# Estimates from a network trained on simulations for known or invented materials (not calculations)

With ML-DFT (r2SCAN), we obtain for a dilute Co impurity in Ir (space group Fm-3m) a solution energy relative to the elemental solute of 0.12 eV.

Calculations on a dilute Hf solute in Pd (space group Fm-3m) with ML-DFT (r2SCAN) yield a solution energy relative to the elemental solute of -3.78 eV.